Estimates, from a fitted model

Each compound, then its ML-estimated energy gap [eV]
Na3PbSe4 1.5
Gd1.1Sc0.9Se3 1.2
Al0.95Ga0.05As0.78Sb0.22 1.8
BiOBr$_{0.24}$I$_{0.76}$ 1.7
Ta$_{2}$S$_{5}$ 0.8
CuI$_{2}$ 1.5
Ga$_{1.7}$Sb$_{0.3}$Te$_{0.3}$ 0.70
HfS$_{1.8}$O$_{0.2}$ 2.0
Rb3AsNb2S11 2.0
Ag$_{1.8}$CsIn$_{0.2}$S$_{6}$Te 2.0
RbTb$_{2}$AgSe$_{4}$ 1.8
Pb3P2S7.9O0.1 [P213] 2.4
EuAl$_{3}$B$_{4}$S$_{12}$ 2.1
ZrCs$_{2}$SnS$_{4}$ 2.3
SmB(TaO4)2 4.4
Zn$_{0.7}$S$_{0.8}$Ga$_{0.2}$P$_{0.3}$ 2.6